Estimated by a model fitted to DFT

We ran ML-predicted r2SCAN+rVV10 on a Ni (111)/OsO<sub>2</sub> (101) (rutile structure) stack (remark: this method has passed no lab check, and failed one on pairs that react) and found that its work of interfacial separation per unit area is 2.8 J/m2.
We ran ML-predicted r2SCAN+rVV10 on I41/amd GdVO4(110) on P63mc ZnO(10-10) and found that its interface separation energy is 1 J/m2.
We ran ML-predicted r2SCAN+rVV10 on hexagonal NbN (10-10) on TiTc (111) and found that its interface separation energy is 3.3 J/m2.
We ran ML-predicted r2SCAN+rVV10 on P6/mmm SrPd5(10-10) on Fm-3m GdSb(100) and found that its interface separation energy is 3 J/m2.
When VN (100) on Nb<sub>3</sub>Si (100) is calculated with ML-predicted r2SCAN+rVV10, the interface separation energy is 2.8 J/m2.
We ran ML-predicted r2SCAN+rVV10 on Im-3m Fe(110) on Pm-3m ZrRu(100) and found that its interface separation energy is 4.3 J/m2.
We ran ML-predicted r2SCAN+rVV10 on TaSi<sub>2</sub> (0001) on YP (100) and found that its interface separation energy is 2.3 J/m2.
We ran ML-predicted r2SCAN+rVV10 on MgGeAs<sub>2</sub> (110) on CdTe (110) and found that its interface separation energy is 0.6 J/m2.
We ran ML-predicted r2SCAN+rVV10 on Pm-3m SrMg(110) on P42/mnm MnO2(110) (remark: this method failed a lab check: work of separation) and found that its interface separation energy is 3.1 J/m2.
When LaCd (110) on TaAs (103) is calculated with ML-predicted r2SCAN+rVV10, the interface separation energy is 2.1 J/m2.
When I4/mcm V5Si3(100) on P213 CoSi(110) is calculated with ML-predicted r2SCAN+rVV10, the interface separation energy is 4.1 J/m2.
When Ni (111) on cubic C (100) is calculated with ML-predicted r2SCAN+rVV10 (remark: this method failed a lab check: work of separation), the interface separation energy is 4 J/m2.
We ran ML-predicted r2SCAN+rVV10 on Fm-3m ScB12(111) on Fd-3m NdMg2(100) and found that its interface separation energy is 3.6 J/m2.
We ran ML-predicted r2SCAN+rVV10 on Sr<sub>2</sub>ZnN<sub>2</sub> (001) on cubic ZnS (100) and found that its interface separation energy is 1.4 J/m2.
When Cu (111) on RbHoSe<sub>2</sub> (0001) is calculated with ML-predicted r2SCAN+rVV10 (remark: this method failed a lab check: work of separation), the interface separation energy is 0.3 J/m2.
We ran ML-predicted r2SCAN+rVV10 on Fe<sub>3</sub>Al<sub>2</sub>Si<sub>4</sub> (010) on YbHg (110) and found that its interface separation energy is 2.6 J/m2.